Machine-learning estimates (not first-principles results):

Na4CdWO6 [I222], (010) surface by ML-r²SCAN+rVV10 => ionization energy 4.4 eV
Hg3As4O12At2 [P-1], (001) surface plane by ML-r²SCAN+rVV10 => ionization energy 6.5 eV
BaGeO3 [Pnma], (121) surface by ML-r2SCAN => ionization energy 5.9 eV
KTb2NbO6 [C2/m], (001) surface plane by ML-r2SCAN (remark: 4f levels left out) => ionization energy 4.4 eV
Cu3TaS4 [Pmn21], (230) surface by ML-r2SCAN => ionization energy 5.4 eV
Rb2PtS2 [Immm], (110) surface plane by ML-r²SCAN+rVV10 => ionization energy 3.1 eV
Ba2NF [R-3m], (10-17) surface plane by ML-r2SCAN => ionization energy 1.9 eV
GaNb3N6 [Pnma], (011) surface plane by ML-r2SCAN => ionization energy 5.9 eV